| Formula | Space group | System | Functional | Remark | Result |
|---|---|---|---|---|---|
| GeSn (Sn content 6.25%)/SiGe (Ge content 28.125%) heterojunction grown on Si0.25Ge0.75(001) | - | - | ML-HSE06+SOC | this method failed a lab check | hole barrier from the first layer into the second 0.66 eV |
| Zn2Ga3Si5Pd25 | I-4m2 | - | ML-r²SCAN | - | bulk modulus 178 GPa |
| HfTi3Ag24Se2S19 | Pna21 | N incorporated on the S sublattice (N_S) | ML-HSE06 | further charges may be stable | transition level above valence band (0/-1) 0.17 eV |
| Mg2Zn3Si5O15 | Cc | - | ML-r²SCAN+U | without LO-TO splitting | highest zone-center phonon 1135 cm⁻¹ |
| GaAlN2 | Pmc21 | Rh on Ga's site | ML-HSE06 | further charges may be stable | transition level above valence band (0/-1) 2.69 eV |
| Al2SeIBr3 | Pmm2 | - | ML-r²SCAN+rVV10 | - | electron effective mass 0.42 electron masses |
| Fm-3m Al(100) on Fm-3m K2Se(111), fit 2 | - | - | ML-r²SCAN+rVV10 with HSE06 band edges | this method failed a lab check | electron barrier 2.16 eV |
| AgRhO2 | R-3m | C incorporated on the O sublattice (C_O) | ML-DD-RSH-CAM | further charges may be stable | transition level above valence band (0/-1) 1.45 eV |
| monolayer antimonene on NiSi2(110) | - | - | ML-r²SCAN+rVV10 with HSE06 band edges | this method failed a lab check | electron barrier 0.77 eV |
| SrZr0.25Sn0.75O3/BaGeO3 on SrTiO3(001) | - | - | an ML model of a dielectric-dependent hybrid+SOC | this method failed a lab check | electron barrier from the first layer into the second -3.23 eV |
| HgCd2SeS2 | Cmc21 | La incorporated on the Hg sublattice (La_Hg) | ML-r²SCAN+rVV10 with HSE06 band edges | further charges may be stable | transition level above valence band (+1/0) 1.37 eV |
| NiZr3Se6 | R-3 | - | ML-r²SCAN | - | bulk modulus 56 GPa |
| V16PSe15 | Cm | - | ML-r²SCAN | - | predicted band gap 0.13 eV |
| Fr2Ba2Mg9Sc3Sb11 | P-4 | - | ML-HSE06 | - | electronic permittivity 8.7 |
| La3ScRu2ZnAl2 | Amm2 | - | ML-r²SCAN | - | plasma frequency 2.74 eV |
| amorphous Ca0.6Si0.4O1.02N0.25/GaN heterojunction | - | - | ML-r²SCAN with hybrid band edges | a learned potential made the glass; this method failed a lab check | electron barrier 1.97 eV |
| AgInF6 | R-3 | - | ML-r²SCAN+rVV10 | - | predicted band gap 1.51 eV |
| Mg2Mn4V3N9 | C2/m | - | ML-r²SCAN | - | formation energy -0.93 eV per atom |
| BaNb2F12 bilayer | - | - | ML-r²SCAN+rVV10 | this method failed a lab check | work of separation 0.293 J/m² |
| melt-quenched amorphous Ge0.9W0.1O2.1 | - | - | ML-r²SCAN+rVV10 | a learned potential made the glass | density 3.88 g/cm³ |
| LaPd2SnSb | P4/nmm | - | ML-r²SCAN | - | formation energy -0.94 eV per atom |
| FrBe2F5 | C2 | - | ML-r²SCAN | - | electron effective mass 0.54 electron masses |
| Cd2SeTe(001) with a Ta2Si overlayer | - | - | ML-r²SCAN with HSE06 band edges | this method failed a lab check | electron barrier -0.01 eV |
| Nb(100) [Im-3m]/K2MgH4(001) [I4/mmm] stack | - | - | ML-r²SCAN+rVV10 | this method failed a lab check | work of separation 0.74 J/m² |